Estimated by a model fitted to DFT

According to surrogate HSE06, the complex formed by a missing Hf atom and a missing Hf atom in hafnon (HfSiO4) (remark: shallow levels aren't counted) has a (0/−2) transition level above the valence band of 1.81 eV.